# Output of a DFT surrogate for materials that may not exist

Crystal  Space group  Case  Method  Result
orthorhombic HfSc$_3$Nb$_2$As$_2$Ru$_2$  Pmma, No. 51  -  ML-DFT (r2SCAN)  reflectance at 633 nm 54 %
Sr3(PSe4)(PO4)  P-1  at 300 K  ML-DFT (r2SCAN)  c-axis phonon thermal conductivity k$_{ph}$ 0.6 W/m-K